{"compound": "Hg0.375Mg0.625Se0.0625Te0.9375/Cd0.5625Mg0.4375Se0.3125Te0.6875 on CdTe(110)", "method": "ML-HSE06 + spin-orbit coupling", "remark": "this method failed a lab check", "ΔEc (Cd₀.₅₆₂₅Mg₀.₄₃₇₅Se₀.₃₁₂₅Te₀.₆₈₇₅ relative to Hg₀.₃₇₅Mg₀.₆₂₅Se₀.₀₆₂₅Te₀.₉₃₇₅) [eV]": 0.1}
{"compound": "P-62m Pd₂Si(11-21) on top of F-43m AlP(100)", "method": "ML-r2SCAN+rVV10", "remark": "this method failed a lab check", "work of interfacial separation [J/m2]": 2.1}